Machine-learning estimates:

At the ML-r2SCAN+rVV10 level, Sn(100) on Sc-ended ScB2(0001) (aluminium diboride structure) (remark: this method failed a lab check) shows a work of separation of 2.71 J/m^2. According to ML-r2SCAN+rVV10, an Al(111) coating on BaSO$_{4}$(001) (baryte type) (remark: this method failed a lab check) has a work of separation of 0.37 J/m^2. At the ML-r2SCAN+rVV10 level, an Ir(001) coating on ReB$_{2}$(11−20) (rhenium diboride type) (remark: this method failed a lab check) shows a work of separation of 5.91 J/m^2. According to ML-r2SCAN+rVV10, an Au(001) coating on LaInO$_{3}$(100) (orthorhombic perovskite type) (remark: this method failed a lab check) has a work of separation of 1.07 J/m^2. According to ML-r2SCAN+rVV10, a Ba(110) coating on Nb$_{2}$O$_{5}$(110) (B-type pentoxide type) (remark: this method failed a lab check) has a work of separation of 2.20 J/m^2. At the ML-r2SCAN+rVV10 level, a CoAl(110) coating on MoN(0001) (δ-MoN type) (remark: this method failed a lab check) shows a work of separation of 3.42 J/m^2. At the ML-r2SCAN+rVV10 level, a Cu$_{3}$Au(111) coating on LiYF$_{4}$(101) (scheelite type) (remark: this method failed a lab check) shows a work of separation of 0.42 J/m^2. At the ML-r2SCAN+rVV10 level, an Al(001) coating on Sc$_{2}$Si$_{2}$O$_{7}$(110) (thortveitite type) (remark: this method failed a lab check) shows a work of separation of 0.67 J/m^2. At the ML-r2SCAN+rVV10 level, a CuAu(101) coating on Ti-ended Ti$_{3}$SiC$_{2}$(0001) (312 MAX type) (remark: this method failed a lab check) shows a work of separation of 4.16 J/m^2. At the ML-r2SCAN+rVV10 level, a RuAl(110) coating on MoC(10−10) (tungsten carbide type) (remark: this method failed a lab check) shows a work of separation of 4.86 J/m^2. At the ML-r2SCAN+rVV10 level, an Al(111) coating on TiSi$_{2}$(111) (C49 structure) (remark: this method failed a lab check) shows a work of separation of 1.87 J/m^2. At the ML-r2SCAN+rVV10 level, Co(0001) on Ni2Si(100) (Co2Si structure) (remark: this method failed a lab check) shows a work of separation of 3.84 J/m^2.